Machine-learning estimates, not calculations

| crystal | functional | remark | work of interfacial separation [J m⁻²] |
|---|---|---|---|
| V3Sb(100) on top of YRh2(100) | ML-r²SCAN+rVV10 | - | 4.02 |
| CdF2(111) on top of BaPdS2(010) | ML-r²SCAN+rVV10 | - | 0.68 |
| Sc5Ge3(10-11) on top of RbYS2(10-14) | ML-r²SCAN+rVV10 | this method failed a lab check: work of separation | 1 |
| tetragonal YSi2(001) on top of MgCu2(110) | ML-r²SCAN+rVV10 | - | 2.72 |
| YAg(110) on top of BaPbO3(100) | ML-r²SCAN+rVV10 | this method failed a lab check: work of separation | 4.91 |
| TaB2(0001) on top of CsICl2(10-11) | ML-r²SCAN+rVV10 | this method failed a lab check: work of separation | 2.17 |
| Gd2BiO2(103) on top of GaSb(110) | ML-r²SCAN+rVV10 | this method failed a lab check: work of separation | 0.79 |
| ThRh3(111) on top of SrPd2(111) | ML-r²SCAN+rVV10 | - | 2.9 |